Estimated by a model fitted to DFT

crystal, symmetry, case, functional, result
ordered ferroelectric HZO, -, "interstitial iron (Fe_i) diffusion, +3 charge state", estimated r²SCAN, migration barrier 2.39 eV
HfO2, Pca21, "Mn migration by the vacancy mechanism, polar orthorhombic, on Hf's site, paired with a vacancy of Hf, charge -1", ML-r²SCAN, migration barrier 2.78 eV
zinc-blende boron nitride, -, silicon-manganese pair (Si_B–Mn_i), ML-estimated HSE06, "binding energy Eb (Si_B^{•} + Mn_i^{•} -> (Si_B-Mn_i)^{••}, > 0 is attractive) -0.48 eV"
4H-silicon carbide, -, "migration of the O_C–V_C pair, +1 charge state", ML-predicted r²SCAN, migration barrier 3.95 eV